Estimates for ideal, clean interfaces

Formula; Functional; Remark; Result
fcc Al(100)/fcc Cu(110) junction; ML-estimated r²SCAN+rVV10; -; ideal work of separation (W_sep) 3.16 J m-2
Bi(0001) on Sr₂TiO₄(001) (K2NiF4 type); ML-estimated r²SCAN+rVV10; this method failed a lab check: a work of adhesion's change between two substrates; separation work 0.36 J m-2
hexagonal Mo₂GaC(0001)/hexagonal Zr₅Si₃(10-10) junction; ML-estimated r²SCAN+rVV10; -; ideal work of separation (W_sep) 5.01 J m-2
orthorhombic CrB(111)/tetragonal AgGaS₂(101) junction; ML-estimated r²SCAN+rVV10; this method failed a lab check: work of separation; ideal work of separation (W_sep) 1.41 J m-2
β′-TaRu(110)/monoclinic TaSb₂(10-1) junction; ML-estimated r²SCAN+rVV10; -; ideal work of separation (W_sep) 2.49 J m-2
γ′-Cu₃Al(001)/hexagonal La(0001) junction; ML-estimated r²SCAN+rVV10; -; ideal work of separation (W_sep) 2.57 J m-2
I4/mcm CuAl2(211) on Im-3m Li(110); ML-estimated r²SCAN+rVV10; -; ideal work of separation (W_sep) 1.84 J m-2
hexagonal TaB₂(10-11)/rhombohedral Ba₂BiSbO₆(11-20) junction; ML-estimated r²SCAN+rVV10; this method failed a lab check: work of separation; ideal work of separation (W_sep) 1.76 J m-2
hexagonal Nb₂GaC(0001)/hexagonal WB₂(0001) junction; ML-estimated r²SCAN+rVV10; -; ideal work of separation (W_sep) 6.45 J m-2
monoclinic ZrSe₃(001)/rhombohedral KLaO₂(10-14) junction; ML-estimated r²SCAN+rVV10; -; ideal work of separation (W_sep) 0.47 J m-2
Fd-3m ZnAl2S4(100) on I4/mmm Ba2ZrS4(001); ML-estimated r²SCAN+rVV10; -; ideal work of separation (W_sep) 0.66 J m-2
F-43m AlSb(110) on F-43m AlP(110); ML-estimated r²SCAN+rVV10; -; ideal work of separation (W_sep) 0.86 J m-2
Al(001) on Ta-ended TaN(0001) (tungsten carbide structure); ML-estimated r²SCAN+rVV10; this method has passed no lab check, and failed one on pairs that react; separation work 4.51 J m-2
Pm-3m CoGa(111) on Cmcm Nb2B3(010); ML-estimated r²SCAN+rVV10; -; ideal work of separation (W_sep) 5.13 J m-2
Fm-3m NbN(100) on Pca21 HfO2(100); ML-estimated r²SCAN+rVV10; this method failed a lab check: work of separation; ideal work of separation (W_sep) 2.14 J m-2
cubic LaAlO₃(100)/CdSb-type ZnAs(100) junction; ML-estimated r²SCAN+rVV10; -; ideal work of separation (W_sep) 1.29 J m-2